Machine-learning estimates, not calculations

| formula | system | functional | remark | +1/0 charge-state transition energy above the VBM [eV] |
|---|---|---|---|---|
| silicon | nearest-neighbour configuration of substitutional Se on the Si site and Fe at an interstitial site | surrogate HSE06 | shallow levels aren't counted | 0.76 |